Estimates, from a fitted model

For each compound: ML-estimated band gap energy [eV]; ML-estimated Debye temperature [K]; ML-estimated mean atomic volume [Å^3]; ML-estimated Young modulus [GPa]; ML-estimated bulk modulus [gigapascals]
hexagonal LaBaSi₄N₇ (P6₃mc, hexagonal) = 4.7, 627, 12.39, 257, 170
B₂Ge₂O₇ = 5.7, 547, 11.03, 133, 74
Cs6Mg3Cd4Sn9Te28 = 1.2, 131, 38.3, 23.7, 16
lithium mercury nitride (LiHgN) = 0.77, 256, 13.49, 92, 74
Ba1.064Sr0.7H2.529I = 3.1, 218, 22.8, 45.1, 27
Li0.5Ge0.8Sn0.2Pb1.75S4 = 2.0, 201, 24.1, 42.0, 33
Eu2S2.92Te0.08 = 1.6, 249, 23.0, 76, 73
thallium bismuth selenide (Tl₉Bi₁₃Se₂₄) = 0.13, 161, 29.2, 53, 43
lanthanum cadmium zinc arsenide (LaCd₂.₉₆Zn₀.₀₄As₃) = 0.40, 228, 25.4, 73, 56
K₂Ge₂Hg₃Te₈ = 1.1, 123, 33.7, 22.6, 18
nickel cobalt arsenide (Ni₀.₀₂Co₁.₉₈As₆) = 0.36, 413, 17.25, 213, 130
ruthenium molybdenum oxide (Ru₀.₉₇Mo₀.₀₃O₂) = 0.60, 573, 10.43, 270, 270
RbAsSe₆ = 1.8, 152, 29.5, 20.0, 14
MgPtSe4 = 1.1, 242, 21.4, 72, 54
sodium silver chloride (Na₀.₂Ag₀.₈Cl) = 3.3, 163, 22.2, 20.4, 36
BaH₄N₂ = 3.7, 270, 12.29, 34.7, 24
HfS₀.₇₄Se₁.₂₆ = 1.4, 204, 23.9, 61, 37
Bi₂S₀.₂₈Se₂.₇₂ = 0.43, 177, 28.1, 50.1, 42
LiAlBr₄O₁₂ = 5.3, 287, 14.37, 42.2, 25
BeH₂S₂ = 5.0, 332, 15.48, 28.0, 18
Cs2TaCuSe4 = 2.4, 132, 33.6, 20.7, 17
Al0.98Co0.02N = 5.2, 942, 10.43, 321, 210
titanium tin telluride (TiSn₂Te₄) = 0.13, 170, 29.6, 46.5, 32
AgBr0.08Cl0.92 = 3.1, 156, 21.8, 20.9, 43
monoclinic InSb₂Se₄Cl (C2/m, monoclinic) = 1.4, 177, 26.8, 36.0, 30
manganese gallium iron oxide (MnGaFeO₄) = 1.8, 532, 10.87, 170, 170
Mo1.9Cr0.1SeS3 = 1.7, 304, 18.19, 93, 54
YGaFe2O6 = 2.0, 543, 11.14, 201, 180
Sb₂O₂.₁S₀.₉ = 2.6, 246, 18.81, 46.9, 27
MnBr₁.₂Cl₀.₈ = 5.0, 183, 25.7, 27.2, 22
MgY₂Te₄ = 1.7, 189, 33.7, 43.2, 42
trigonal Ga₃₂S₂₁Ir₆ (P31m, trigonal) = 1.9, 298, 18.75, 101, 80